Estimates, from a fitted model

Table. ML-estimated formation enthalpy [eV/atom].
Fm-3m K2WCl6, -1.6
P-3m1 Ce2O2Se, -3.4
iron iodide FeI₃, -0.30
Si₄Pd₃, -0.44
V₁₁Cu₈ intermetallic, 0.02
Na₂TiLi₆O₆, -2.3
Ca₂O₅Tb₂, -3.6
neodymium rhodium selenide NdRhSe₃, -1.3
Ti0.4W0.6B2, -0.59
lithium cobalt sulfide Li₃CoS₃, -1.1
calcium molybdenum oxide Ca₃MoO₆, -2.9
Cd₃Rh intermetallic (P4₂/mnm, tetragonal), -0.18
TbSe13, -0.29
Cu0.95Fe0.05AsO5.5H4, -1.1
rubidium sodium lutetium chloride Rb₂NaLuCl₆, -2.4
Pnnm CuAs2, -0.07